# A fitted model's guesses for known or invented materials

film of Y3Si5 on 6H-SiC(000-1) by ML-r2SCAN with HSE06 band edges (remark: this method failed a lab check) → electron barrier 1.8 eV
film of CuTe on Si(100), with Mo segregation by ML-r2SCAN with HSE06 band edges (remark: this method failed a lab check) → electron barrier 0.4 eV
MgY on AlGaN2(0001) by ML-r2SCAN with HSE06 band edges (remark: this method failed a lab check) → electron barrier 0.9 eV
film of Ag3In on c-BN(110) by ML-r2SCAN with HSE06 band edges (remark: this method failed a lab check) → electron barrier 2.0 eV
V3Ge on GaN(0001) by ML-r2SCAN with HSE06 band edges (remark: this method failed a lab check) → electron barrier 0.5 eV
film of Sn on β-Ga2O3(100) by ML-r2SCAN with HSE06 band edges (remark: this method failed a lab check) → electron barrier 0.6 eV
film of Nb3Pt on Si(100), with N segregation by ML-r2SCAN with HSE06 band edges (remark: this method failed a lab check) → electron barrier 0.4 eV
NbN on 3C-SiC(110) by ML-r2SCAN with HSE06 band edges (remark: this method failed a lab check) → electron barrier 0.5 eV